# Values estimated by a neural network for real and hypothetical materials

[ML-r²SCAN+rVV10] Pt(100) [Fm-3m] on P(010) [Cmce] (remark: this method failed a lab check): work of separation = 2.8 J/m^2
[ML-HSE06 with spin–orbit coupling] junction between AlSb and ZnSe grown on InP(001) (remark: this method failed a lab check): conduction band lineup (ZnSe measured from AlSb) = -0.4 eV
[ML-r²SCAN] SrSnSi3O9(11-20) [No. 188]: valence band maximum below the vacuum level = 6.6 eV
[ML-HSE06] In3AlP4 [P-43m], (210) surface, from the bulk band edges: valence band maximum below the vacuum level = 5.4 eV
[ML-r²SCAN] IrCu3(01-15) [No. 166]: electron work function = 4.9 eV
[ML-r²SCAN+rVV10 with HSE06 band edges] single-layer WSSe (S side down) contacted by Pd(110) (remark: this method failed a lab check): electron barrier height = 0.9 eV
[an ML model of a learned potential] amorphous Si59Ta29Ti12 oxynitride with 8% N: density ρ = 3.8 g/cm³
[ML-r²SCAN+rVV10] Ca3As2N [Immm]: shear modulus of elasticity = 30 GPa
[ML-HSE06 with spin–orbit coupling] junction between In0.1875Al0.375Ga0.4375As and AlAs1−xPx (x = 0.875) grown on GaAs(110) (remark: this method failed a lab check): valence band lineup (In0.1875Al0.375Ga0.4375As measured from AlAs0.125P0.875) = 0.8 eV
[ML-r²SCAN+rVV10 with HSE06 band edges] single-layer GaSe contacted by TiC(100) (remark: this method failed a lab check): electron barrier height = 1.0 eV
[ML-r²SCAN+rVV10] KNaMoSeS3 [C2/c]: E_form = -1.0 eV/atom
[ML-r²SCAN with HSE06 band edges] Si(111)/TaNi3 interface, with Mo segregated at the interface (remark: this method failed a lab check): electron barrier height = 0.5 eV
[ML-r²SCAN] Gd3Sc2Al3O12 [No. 1]: total (electronic + ionic) dielectric constant = 18
[ML-r²SCAN with hybrid band edges] amorphous TixSi1−xO2 (x = 0.9) on top of GaAs (remark: a learned potential made the glass; this method failed a lab check): CBO (Ti0.9Si0.1O2 relative to GaAs) = 0.7 eV
[ML-r²SCAN+U] Ca7Fe2O10 [No. 160]: E_form = -2.9 eV/atom
[ML-r²SCAN] Y6AsTe2Se3 [No. 129]: shear modulus of elasticity = 40 GPa
[ML-r²SCAN] Ta0.57Zr0.31Ti0.12O2.285 glass (remark: a learned potential made the glass): static relative permittivity εr = 21
[ML-r²SCAN+rVV10 with HSE06 band edges] K2O(110) [Fm-3m] grown on Ge(100) [Fd-3m], lattice match 2: valence band lineup (K2O measured from Ge) = -2.4 eV
[ML-r²SCAN] HfNb3N4 [No. 187], neutral N vacancy, at the N-rich extreme: E_f = 2.8 eV
[ML-r²SCAN+rVV10 with HSE06 band edges] Pm-3m NbIr3(100) on P-3m1 Nd2O2S(0001) (remark: this method failed a lab check; 4f levels left out): electron barrier height = 1.3 eV
[ML-r²SCAN] crystalline Zr3WC4 electrode on amorphous ZrO2, with 2 O/nm² at the interface (remark: a learned potential made the glass; this method failed a lab check): gate electrode EWF = 4.0 eV
[ML-r²SCAN+rVV10] Nb3B2(110) [P4/mbm] on Sr2TiO4(001) [I4/mmm] (remark: this method failed a lab check): work of separation = 1.6 J/m^2
[ML-r²SCAN] Sc0.55Si0.31Y0.14O1.655 glass (remark: a learned potential made the glass): energy of formation per atom = -3.4 eV/atom
[ML-r²SCAN] Cs8In5Br15 [Fd-3] (remark: without LO-TO splitting): top zone-centre optical mode = 187 1/cm